To the reader: each result here is what a machine-learned model estimates the named functional would give, not a calculation or measurement. Some random noise has been added.

In this work, the E_bind for neutral pair from neutral constituents (> 0 is attractive) for the (Pd_{i}–Mo_{i}) defect complex in cuprite cuprous oxide at the ML-predicted HSE06 level is 2.0 eV.
If you need the interface segregation energy (lowest-energy interface site minus semiconductor bulk site) for the Au_i defect at the interface between Sc₅Si₃ and SiGe (001) (remark: an idealized interface), ML-predicted r2SCAN gives -3.5 eV.
For a defect pair of interstitial titanium and interstitial hafnium in tetragonal stannous oxide, ML-predicted HSE06 gives the binding energy (positive if they attract) (between neutral defects) as 1.0 eV.
Based on ML-predicted HSE06, the pair binding energy (energy released on pairing) for neutral defects for the complex formed by Mn replacing Ge and Sc replacing Ge in zinc blende Si₀.₅Ge₀.₅ (modeled as an ordered alloy) is estimated at about 0.8 eV.
Our ML-predicted HSE06 estimate of the binding energy of the complex for neutral defects (> 0 is attractive) for Mg on Ga's site next to interstitial Nb in zinc-blende GaP (F-43m) is 2.5 eV.
For Y₂O₃ (110) covered first with 13.9 C atoms per square nanometre and then with Ni (111) (remark: this method failed a lab check: a work of adhesion's change between two substrates), the relaxed interfacial work of separation expected from ML-predicted r2SCAN+rVV10 is about 1.6 J/m2.
The value we adopt for the ML-predicted r2SCAN segregation energy (energy change on moving the dopant from inside the semiconductor to its most stable interface site) of an interface between RhSi (FeSi type) and Ge (001) containing the S-on-Ge substitution (remark: an idealized interface) is -3.2 eV.
If you need the pair binding energy for neutral pair from neutral constituents (positive means attraction) for the complex formed by a substitutional tantalum atom and a substitutional hydrogen atom in diamond-cubic Ge, ML-predicted HSE06 gives 2.2 eV.
When the RhSn/Si (111) interface with N at a site normally held by Si (remark: an idealized interface) is treated with ML-predicted r2SCAN, the interfacial segregation energy is -2.37 eV.
The binding energy (positive if they attract) (between neutral defects) that ML-predicted HSE06 assigns to Au_i-F_i in α-Ge is about 1.2 eV.
The work of separation after relaxation for the Tl (0001)/Si₂N₂O (110) junction incorporating S at a coverage of 1.40 ML (remark: this method failed its lab check), according to ML-predicted r2SCAN+rVV10, is 0.9 J/m2.
With the ML-predicted HSE06 functional, the pair binding energy (neutral defects, energy released on pairing) for silicon-site sulfur neighboring silicon-site sulfur in zincblende SiGe (ordered arrangement of the alloy atoms) works out to 0.80 eV.
Going by ML-predicted HSE06, the association energy for neutral pair from neutral constituents (> 0 is attractive) for the Mn_Al-Cr_i complex in zincblende AlAs should be about 1.92 eV.
For the Ag (001)/corundum-structured In₂O₃ (0001) interface after the addition of H at a coverage of 0.30 ML (remark: not checked against measurements), the interfacial work of separation at the ML-predicted r2SCAN level of theory is 0.34 J/m2.
ML-predicted r2SCAN relaxed work of separation for Ag (001) deposited over 1.3e15 H atoms per square centimetre on Ta-terminated Ta₂AlC (0001) (remark: not checked against measurements): 1.18 J/m2.
Based on ML-predicted HSE06, the interstitial trapping energy for a vacancy with three Al on neighbouring lattice sites in germanium with the Ru interstitial attached (remark: all defects neutral) is estimated at 2.8 eV.
For Cu on Ge's site next to interstitial vanadium in diamond-cubic Ge (Fd-3m), the E_bind (neutral defects, positive = bound) expected from ML-predicted HSE06 is 2.1 eV.
Method: ML-predicted HSE06; property: binding energy Eb (neutral defects, positive if bound); structure: lanthanum at the hafnium position next to an interstitial palladium atom in ordered Hf0.5Zr0.5O2 (Pc, #7, chemically ordered alloy); value: about 5.0 eV.
